Surrogate-model predictions

At the ML-predicted r2SCAN+rVV10 level, Pmmn Ag3Sn(001) on Cmcm HfGe2(001) shows an interface separation energy of 1.54 J m⁻².
According to ML-predicted r2SCAN+rVV10, hexagonal Ta<sub>4</sub>AlC<sub>3</sub>(0001) on NaCl-type KI(110) (remark: this method failed a lab check: work of separation) has an interface separation energy of 0.5 J m⁻².
At the ML-predicted r2SCAN+rVV10 level, Fm-3m Ag(110) on Ibam SiSe2(010) (remark: this method failed a lab check: work of separation) shows an interface separation energy of 0.55 J m⁻².
According to ML-predicted r2SCAN+rVV10, cubic La<sub>2</sub>Hf<sub>2</sub>O<sub>7</sub>(110) on cubic LaP(100) has an interface separation energy of 0.63 J m⁻².
At the ML-predicted r2SCAN+rVV10 level, face-centered cubic Al(111) on tetragonal TaP(001) shows an interface separation energy of 4.08 J m⁻².
At the ML-predicted r2SCAN+rVV10 level, C49 ZrSi<sub>2</sub>(010) on monoclinic TaSb<sub>2</sub>(10-1) shows an interface separation energy of 2.06 J m⁻².
At the ML-predicted r2SCAN+rVV10 level, trigonal NiTe<sub>2</sub>(0001) on orthorhombic Ta<sub>5</sub>B<sub>6</sub>(010) shows an interface separation energy of 1.57 J m⁻².
At the ML-predicted r2SCAN+rVV10 level, Cu(001) on ZrSi(210) (FeB structure) (remark: this method has passed no lab check, and failed one on pairs that react) shows a work of interfacial separation per unit area of 3.04 J m⁻².